Values estimated by a neural network for materials that may not exist

Mg$_{2}$SnGeP$_{4}$ (space group I-4), Al$_{Sn}$ center
functional: ML-DD-RSH-CAM
remark: further charges may be stable
transition level ε(1−/0) measured from the VBM: 0.17 eV

CsOH (space group Pnma), Sb$_{O}$ center
functional: ML-r²SCAN with HSE06 band edges
remark: further charges may be stable
transition level ε(1−/0) measured from the VBM: 3.57 eV

PbTe (space group Fm-3m), Mo$_{Te}$ center
functional: ML-r²SCAN+rVV10 with HSE06 band edges
remark: further charges may be stable
transition level ε(1−/0) measured from the VBM: 0.45 eV

BaAl$_{4}$O$_{7}$ (space group Pnma), Mg$_{Al}$ center
functional: ML-hybrid DFT (HSE06)
remark: further charges may be stable
transition level ε(1−/0) measured from the VBM: 1.09 eV